Surrogate-model predictions

Na on Hf's site next to interstitial Cu in monoclinic HfO2 [P21/c] was studied in surrogate HSE06 hybrid DFT (remark: shallow levels aren't counted), where its ε(2−/4−) − E_v equals 5.53 eV.

A Ba–vacancy defect pair (Ba_Hf–Va_Zr) in ordered Hf0.5Zr0.5O2 [No. 7] (ordered alloy phase) was studied in surrogate HSE06 hybrid DFT (remark: shallow levels aren't counted), where its acceptor ionization energy (0/−) equals 1.53 eV.